Calculated results with some random noise added

- monoclinic HfO2 (space group P21/c), Si on Hf's site next to W on Hf's site: approximate HSE06 E_b for Si_{Hf}^{0} + W_{Hf}^{0} ⇌ (Si_{Hf}-W_{Hf})^{0} (energy released on pairing) -0.09 eV
- α-Al2O3 (space group R-3c), Ga on Al's site next to Ga on Al's site: approximate HSE06 E_b for Ga_{Al}^{0} + Ga_{Al}^{+} ⇌ (Ga_{Al}-Ga_{Al})^{+} (energy released on pairing) 0.06 eV
- GaN (gallium(III) nitride), Cd–Fe complex (Cd_{Ga}–Fe_{Ga}): approximate HSE06 E_b for Cd_{Ga}^{0} + Fe_{Ga}^{0} ⇌ (Cd_{Ga}-Fe_{Ga})^{0} (energy released on pairing) -0.04 eV